| compound | space group | method | colour CIELAB (L*) |
|---|---|---|---|
| rhombohedral Sc₅Al₆In₉Pt | R3̄c | ML-r2SCAN | 82.1 |
| monoclinic BiSbSe | Cm | ML-r2SCAN+rVV10 | 80.8 |
| RhPd2Zn3Ga3 | P-62m | ML-r2SCAN | 79.7 |
| Sc2Zr4In3N3 | C2/c | ML-r2SCAN | 77.7 |
| tetragonal LaMg₂PdGe | I4mm | ML-r2SCAN | 80.3 |
| orthorhombic Fe₅Ir₂Mg | Fmmm | ML-r2SCAN | 80.1 |
| monoclinic ZrAu₄Al₂ | P2₁/m | ML-r2SCAN | 79.2 |
| Ti2GaN | P4/nmm | ML-r2SCAN | 77.6 |